1. C12H8MgN10S2 in Aea2, no. 41: ML-r2SCAN+rVV10 estimated bandgap energy 2.54 eV